Learned estimates of DFT results for known or invented materials (not simulated directly)

Task: estimate the ML-r2SCAN and r2SCAN+rVV10 result for tin selenohypodiphosphate (P21/c).
Answer: static dielectric constant κ 40

Task: estimate the ML-r2SCAN+U and HSE06 result for Mn2Fe2O7 (I41/amd).
Answer: static dielectric constant κ 22